Properties predicted by machine learning for materials that may not exist (not first-principles results)

Cu₃GeSi₂O₉ in P2₁/m, #11 | ML-r2SCAN+U shifted to the HSE06 gap | refractive index in the long-wavelength limit: 1.75
Na2MgPuO6 in Fm-3m | ML-r2SCAN + spin-orbit coupling | conduction band spin splitting parameter α_c: 0.0000 eV Å
TiNiCuIn in F4̄3m, #216 | ML-DFT-r2SCAN | interband contribution to ε_2 at 5 eV: 9.7
TlGaP2S6 in C2/m | ML-r2SCAN+rVV10 | energy separation ΔE to the next valence band: 0.103 eV
Pb₁₅Cl₆O₁₀F₄ in Pnma, #62 | ML-r2SCAN+rVV10 shifted to the HSE06 gap | predicted optical absorption onset relative to E_g: 0.268 eV
Ca₃P₄O₁₃ in C2/c, #15 | ML-r2SCAN + spin-orbit coupling | k-linear spin-splitting coefficient of the valence band: 0.0000 eV Å
Ca2Ag4InBi3 in P-4m2 | ML-r2SCAN+rVV10 | ρ × λ (worst axis): 99 ×10⁻¹⁶ Ω m²
Sr9Ga2Cu6O14F8 in I4/mmm | ML-DFT-r2SCAN | zero-point energy (ZPE): 49.0 meV per atom
TlCa₂TaO₆ in P2₁/c, #14 | ML-r2SCAN+rVV10 | average volume per atom: 12.9 A^3/atom
ZnAu2F8 in P21/c | ML-DFT-r2SCAN | F_vib(50 K): 49.9 meV per atom
Sr₃FeRhO₆ in C2/c, #15, at 300 kelvin | ML-r2SCAN+U | lattice thermal conductivity κ_l in the c direction: 5.4 W/(m·K)
La₂SnN in R3̄m, #166 | ML-DFT-r2SCAN | interband contribution to ε_2 at 1 eV: 25.4
MgScPt₄Al₂ in P6̄m2, #187 | ML-DFT-r2SCAN | E_form (SOC): -1.08 eV atom⁻¹
Sc₂RuAl in F4̄3m, #216 | ML-DFT-r2SCAN | Fermi-level spin polarization magnitude: 14.5 %
MnGaN2 in P-4m2 | ML-DFT-r2SCAN | Weiss constant θ: 54 K
Ba₄ZnCdTe₆ in Pmn2₁, #31 | ML-DFT-HSE06 | n: 2.51